Surrogate-model predictions

| compound | theory | remark | work of separation [J/m²] |
|---|---|---|---|
| Pm-3m Ni3Si(110) on P63mc CuI(11-20) | surrogate r2SCAN+rVV10 | this method failed a lab check: work of separation | 1.7 |